Estimates, from a fitted model

Each compound, then its ML-estimated electrical resistivity [microhm-centimetres]
B₂GaMn₂ = 451
ditungsten nitride = 46.9
SmGeRu2C = 77
Sn2Pd3 = 49.3
EuTe₁.₃₂₇₅Se₀.₄₄₂₅ = 259
LuPd₂Sn₀.₈In₀.₂ = 59
B₈Co₃Ta₇ = 47.9
Cr₀.₃Mn₀.₇P = 141
Ce7Re3 = 142
Pd₁₆Si₇Ti₆ = 246
Os₀.₉₂Ru₀.₀₈ = 9.3
AlPRh = 166
Ga₂Os₂Pr = 85
CrInPt = 107
Nb0.86CoAs0.75P0.25 (F-43m) = 149
Er6ZnTe2 = 143
PbW₂ = 76
In₀.₉₃C₀.₀₇ = 34.1
Fe4PrSb20Ta10 = 211
Ge₂LaRh₂ = 51
YCu₀.₂₅Co₄.₇₅ = 49.6
Cr₂OZr₄ = 162
CeMo₃Sn = 114
Ca₀.₀₅Eu₀.₉₅B₆ = 700
Ba₃NPb = 441
OSr₃ = 33.7
GeSbV2 = 99
ZrGe0.9Sn0.1Te = 66
CuNi₇ = 4.87
NdRe₀.₃₃Si₁.₆₇ = 128
SnY = 38.9
AsCaSn = 68